La2LiS3 (space group Ibam) was studied in ML-r2SCAN, where its shear modulus of elasticity equals 36.5 GPa.